Surrogate-model predictions

| Formula | Symmetry | Case | Functional | Result |
|---|---|---|---|---|
| InGaZnO4 | P2/m | substitutional Hf on the In sublattice paired with Si substituting for Ga, an ordered alloy | ML-HSE06 | charge-neutral pair binding energy -0.13 eV |
| polar orthorhombic HfO2 | - | Na_Hf-N_i complex | ML-HSE06 | binding energy (positive if they attract) (Na_Hf(-1) + N_i(+2) → Na_Hf–N_i(+1)) 2.45 eV |
| C | Fd-3m | Ni_i defect paired with the N_C substitutional defect at nearest-neighbour distance | ML-estimated HSE06 | charge-conserving binding energy for N_C(-1) + Ni_i(0) → N_C–Ni_i(-1) 2.32 eV |
| wurtzite GaN | - | Y_Ga-Ga_i pair | ML-HSE06 | complex binding energy for total charge -1 0.54 eV |
| 2H-WSe2 | - | complex of Nb replacing a W atom and substitutional Sn on the W sublattice | ML-predicted HSE06 | energy lowering upon pairing, Nb_W(-1) + Sn_W(-2) → Nb_W–Sn_W(-3) -0.93 eV |
| 4H-SiC | - | nearest-neighbour configuration of a single Cr interstitial and one Al atom in place of a host C atom | ML-HSE06 | energy released by the reaction Al_C(-1) + Cr_i(0) → Al_C–Cr_i(-1) 0.56 eV |
| Hf0.5Zr0.5O2 in hafnia's polar orthorhombic form, with Hf and Zr in alternate (001) planes | - | substitutional Cu on the Zr sublattice paired with substitutional Si on the Hf sublattice | estimated HSE06 | binding energy (positive if they attract) (Cu_Zr(-3) + Si_Hf(-2) → Cu_Zr–Si_Hf(-5)) -0.27 eV |
| wurtzite AlN | - | one Na atom in an interstitial position and the N interstitial side by side | surrogate HSE06 | binding energy (positive if they attract) (N_i(-1) + Na_i(+1) → N_i–Na_i(0)) 1.24 eV |